Surrogate-model predictions for known or invented materials (not simulated directly)

Q: What does ML-r2SCAN+rVV10 give for ML lead iodide/ruthenium dioxide (110)?
A: The unrelaxed work of separation is 0.29 J/m².

Q: What does ML-r2SCAN+rVV10 give for monolayer Sb2Te3 on Ru(0001)?
A: The unrelaxed work of separation is 1.99 J/m².

Task: estimate the ML-r2SCAN+rVV10 result for ML phosphorene/nickel(100).
Answer: unrelaxed work of separation 4.22 J/m²

Q: What does ML-r2SCAN+rVV10 give for ML h-BN/Ta2Se?
A: The unrelaxed work of separation is 0.30 J/m².

Task: estimate the ML-r2SCAN+rVV10 result for ML zirconium nitride chloride/nickel(100).
Answer: unrelaxed work of separation 0.54 J/m²

Task: estimate the ML-r2SCAN+rVV10 result for monolayer phosphorene on Cu3Au(111).
Answer: unrelaxed work of separation 1.22 J/m²

Task: estimate the ML-r2SCAN+rVV10 result for monolayer MoSe2 on ZrTe2.
Answer: unrelaxed work of separation 0.27 J/m²

Task: estimate the ML-r2SCAN+rVV10 result for monolayer PtTe2 on NiAl(110).
Answer: unrelaxed work of separation 1.08 J/m²